| crystal | functional | unrelaxed work of separation [J/m²] |
|---|---|---|
| monolayer PtTe2 on TaC(100) | ML-r²SCAN+rVV10 | 0.96 |